Machine-learning estimates, not calculations

Task: estimate the estimated HSE06 result for Si_N–V_Ga in hexagonal GaN (remark: shallow levels aren't counted).
Answer: (2-/0) transition level above the valence band 2.44 eV

Task: estimate the estimated HSE06 result for C on S's site next to Mg on W's site in 2H-WS2 (P63/mmc) (remark: shallow levels aren't counted).
Answer: (2-/1-) double acceptor level above the valence band 0.87 eV

Task: estimate the surrogate HSE06 result for Br on As's site next to Ta on Al's site in zinc-blende AlAs (F-43m) (remark: shallow levels aren't counted).
Answer: (1+/2+) double donor level above the valence band 1.32 eV

Q: What does estimated HSE06 give for Feᵢ–Oᵢ in wurtzite ZnO (remark: shallow levels aren't counted)?
A: The (0/1+) donor level above the valence band is 2.42 eV.

Task: estimate the ML-HSE06 result for P on N's site next to S on N's site in β-Si3N4 (P63/m) (remark: shallow levels aren't counted).
Answer: (3-/1-) transition level above the valence band 5.51 eV

Task: estimate the estimated HSE06 result for Hf_Al–Mo_Al in sapphire (Al₂O₃) (remark: shallow levels aren't counted).
Answer: (1+/2+) double donor level above the valence band 3.78 eV

Task: estimate the ML-estimated HSE06 result for F_O–S_O in polar orthorhombic HfO₂ (Pca2₁, No. 29) (remark: shallow levels aren't counted).
Answer: (3-/1-) transition level above the valence band 5.82 eV

Q: What does ML-HSE06 give for P on C's site next to interstitial H in C (Fd-3m) (remark: shallow levels aren't counted)?
A: The (1+/2+) double donor level above the valence band is 0.53 eV.

Q: What does ML-estimated HSE06 give for Ga on B's site next to a vacancy of B in BN (F-43m) (remark: shallow levels aren't counted)?
A: The (2-/1-) double acceptor level above the valence band is 2.92 eV.

Q: What does ML-estimated HSE06 give for C_Al–N_O in rhombohedral LaAlO₃ (remark: shallow levels aren't counted)?
A: The (0/2+) transition level above the valence band is 1.63 eV.

Task: estimate the estimated HSE06 result for Ca_Zr–Na_Zr in baddeleyite (ZrO₂) (remark: shallow levels aren't counted).
Answer: (5-/3-) transition level above the valence band 2.35 eV

Task: estimate the ML-HSE06 result for Ca_Hf–Zn_Hf in ordered Hf₀.₅Zr₀.₅O₂ (Pc, No. 7) (compositionally ordered alloy) (remark: shallow levels aren't counted).
Answer: (2-/1-) double acceptor level above the valence band 1.33 eV

Task: estimate the ML-estimated HSE06 result for F_O–Niᵢ in beta-Ga₂O₃ (remark: shallow levels aren't counted).
Answer: (1+/2+) double donor level above the valence band 2.71 eV

Task: estimate the ML-HSE06 result for S_Si–Kᵢ in 4H-SiC (P6₃mc, No. 186) (remark: shallow levels aren't counted).
Answer: (1-/0) acceptor level above the valence band 3.08 eV

Task: estimate the ML-HSE06 result for Be_Al–Br_N in wurtzite AlN (remark: shallow levels aren't counted).
Answer: (1-/1+) transition level above the valence band 4.91 eV

Q: What does surrogate HSE06 give for Cu_Ga–Zr_Ga in 3C-GaP (remark: shallow levels aren't counted)?
A: The (1-/0) acceptor level above the valence band is 0.44 eV.

Q: What does surrogate HSE06 give for Nb on Si's site next to interstitial F in α-quartz SiO2 (P3221) (remark: shallow levels aren't counted)?
A: The (0/1+) donor level above the valence band is 0.6 eV.

Q: What does ML-estimated HSE06 give for La_Mg–Mn_Mg in rock salt MgO (remark: shallow levels aren't counted)?
A: The (0/1+) donor level above the valence band is 5.24 eV.

Q: What does ML-predicted HSE06 give for Te_O–V_O in cubic In₂O₃ (remark: shallow levels aren't counted)?
A: The (2+/4+) transition level above the valence band is 0.73 eV.

Q: What does ML-predicted HSE06 give for As on Zn's site next to interstitial Li in zinc-blende ZnSe (F-43m) (remark: shallow levels aren't counted)?
A: The (0/1+) donor level above the valence band is 1.18 eV.

Task: estimate the estimated HSE06 result for Te_As–Beᵢ in zinc blende GaAs (remark: shallow levels aren't counted).
Answer: (1+/3+) transition level above the valence band 0.5 eV

Q: What does ML-estimated HSE06 give for Al_Si–Sr_Si in zircon-type ZrSiO₄ (remark: shallow levels aren't counted)?
A: The (1-/0) acceptor level above the valence band is 1.28 eV.

Q: What does surrogate HSE06 give for Zr_La–Liᵢ in hexagonal La₂O₃ (P3̄m1, No. 164) (remark: shallow levels aren't counted)?
A: The (1-/0) acceptor level above the valence band is 5.11 eV.